Surrogate-model predictions (not simulated directly).

Q: What does ML-r2SCAN give for Al4 Ga1 Rh6 Sn1 (#47)?
A: The rigidity modulus is 88 GPa.